Wherever a method is named below, the value is a machine-learned estimate of what it would give, not a calculation or measurement. Some random noise has been added.

The ML-estimated r2SCAN result for the work of separation (relaxed, with the impurity staying on whichever surface gives the lower energy) of a layer of Ru(0001) on a substrate of C-ended ζ-Fe2N-type W2C(110) with O at 0.84 monolayer coverage sandwiched between them (remark: not checked against measurements) is 1.4 J/m2.
The interface segregation energy (lowest-energy interface site minus semiconductor bulk site) that ML-estimated r2SCAN assigns to Sn on the Si sublattice at the interface between RhBi and Si(001) (remark: an idealized interface) is -0.4 eV.
The ML-estimated r2SCAN data give the interfacial dopant segregation energy for the Na/Ge(111) heterointerface hosting an extra W atom between lattice sites (remark: an idealized interface) as -1.8 eV.
The overall cluster binding energy (all species neutral, positive when more stable than the fully separated parts) obtained with ML-estimated HSE06 for the AsZn3V complex in germanium is 4.6 eV.
The value we adopt for the ML-estimated HSE06 overall binding energy of the BeN2V cluster in Si (Fd-3m) (remark: all defects neutral) is 6.6 eV.
Result for interstitial Zn at an interface site in the NbH2 (relaxed from COD 9009022)/Si(110) stack (remark: an idealized interface), ML-estimated r2SCAN level, segregation energy per dopant atom: about -1.91 eV.
According to ML-estimated HSE06, the binding energy (cost of moving the two defects far apart, all species neutral) for the Nb-on-Ge substitution and Li at an interstitial site side by side in SiGe (F-43m) equals about 1.2 eV.
For the Y_Ge substitutional defect as a nearest neighbour of the Au interstitial in Ge, ML-estimated HSE06 gives the binding energy (drop in energy from two distant neutral defects to one neutral pair) as about 2.6 eV.
Note on NiAl(110) in contact with NiSi(111) (MnP structure) across an interface containing a sheet density of 6.2e14 Mn atoms per cm² (remark: not checked against measurements): relaxed film-substrate work of separation with ML-estimated r2SCAN is 3.07 J/m2.
When a single Li interstitial trapped by a vacant site bordered by two Zn in substitutional positions in silicon is treated with ML-estimated HSE06, the trap binding energy (last interstitial only, all species neutral, positive if trapped) is 1.6 eV.
In the case of the nearest-neighbour pair of the Mn_i defect and Si occupying one Ti site in SrTiO3 (I4/mcm), the neutral complex binding energy from ML-estimated HSE06 is 0.6 eV.
The ML-estimated r2SCAN+rVV10 value of the work of separation (relaxed separated slabs minus the joined interface, per unit area, with the impurity on its preferred side) for a layer of Sb(0001) on a substrate of FeSi-type CoSi(001) with N at an areal density of 8.4 nm^-2 sandwiched between them (remark: this method has passed no lab check, and failed one on pairs that react) is 0.5 J/m2.
If ML-estimated HSE06 is used for Se substituting for O next to an extra Ta atom between lattice sites in polar orthorhombic HfO2, the resulting binding energy (cost of moving the two defects far apart, all species neutral) is about 1.2 eV.
With ML-estimated HSE06, the pairwise binding energy for the nearest-neighbour pair of P occupying one B site and an interstitial Zr atom in bulk hexagonal BN (remark: all defects neutral) is 2.6 eV.
Note that the ML-estimated HSE06 pair dissociation energy (energy needed to split the neutral pair into isolated neutral defects) for a defect pair in polar orthorhombic HfO2 with Be substituting for Hf next to an empty Hf lattice site is 0.17 eV.
Turning to a layer of In(101) on a substrate of rock salt-type NaF(001) with 5.2 S atoms per square nanometre sandwiched between them (remark: not checked against measurements), the ML-estimated r2SCAN work of separation (relaxed, with the impurity staying on whichever surface gives the lower energy) amounts to about 0.3 J/m2.
The ML-estimated HSE06 functional places the defect binding energy (pair and separate parts all uncharged, positive means bound) for the S_Mo substitutional defect as a nearest neighbour of one Sr atom in place of a host Te atom in monolayer MoTe2 at about 2.1 eV.
Property: incremental binding energy (separate cluster and interstitial minus the combined complex, all neutral); system: the defect in germanium made by adding an interstitial Zr atom to the Sb2V cluster; ML-estimated HSE06 value: 2.50 eV.
